(0001)-oriented Ga₂Hf₂TaC₂ surface (P6₃/mmc, no. 194) by ML-DFT-r2SCAN -> vacuum work function 4.4 eV
(111)-oriented Cu₂GaHf₂O₇ surface (Fmm2, no. 42) by ML-DFT-PBEsol -> vacuum work function 5.1 eV
(001)-oriented LaSbSr₂ surface (P4/nmm, no. 129) by ML-r2SCAN+rVV10 -> vacuum work function 2.5 eV
(131)-oriented LaGeSe surface (Cmcm, no. 63) by ML-DFT-r2SCAN -> vacuum work function 3.4 eV
(111)-oriented Ga₂Ni₆Gd₃ surface (Im3̄m, no. 229) by ML-DFT-r2SCAN -> vacuum work function 3.4 eV
ScHf2Ti3N6 (C2/m), (201) surface by ML-DFT-r2SCAN -> vacuum work function 2.8 eV
(101̄)-oriented Co₂CrZrAs₂ surface (P2₁/m, no. 11) by ML-DFT-r2SCAN -> vacuum work function 3.9 eV
(001)-oriented SnAlAg₄ surface (P4/mmm, no. 123) by ML-DFT-r2SCAN -> vacuum work function 4.5 eV
(120)-oriented Cd₃Pd₂ surface (C2/m, no. 12) by ML-DFT-r2SCAN -> vacuum work function 4.3 eV
(010)-oriented AlAu₂Pd₈ surface (C2/m, no. 12) by ML-DFT-r2SCAN -> vacuum work function 5.0 eV
(101)-oriented Sn₂Ag₃In₃Y₄Se₁₂ surface (Cmmm, no. 65) by ML-r2SCAN+rVV10 -> vacuum work function 4.4 eV
PaSn4S7 (Cm), (010) surface by ML-r2SCAN+rVV10 -> vacuum work function 4.6 eV
(201̄)-oriented Rh₃Ni₄Zn₈Be₁₅Sc surface (C2/m, no. 12) by ML-DFT-r2SCAN -> vacuum work function 4.5 eV
(122)-oriented AuAg₇Y₄ surface (P1̄, no. 2) by ML-r2SCAN+rVV10 -> vacuum work function 3.7 eV
(101̄2)-oriented MoTi₃N₂ surface (P6₃/mmc, no. 194) by ML-r2SCAN+rVV10 -> vacuum work function 3.7 eV
(001)-oriented In₄Ag₃Sr surface (P4/mmm, no. 123) by ML-DFT-r2SCAN -> vacuum work function 3.0 eV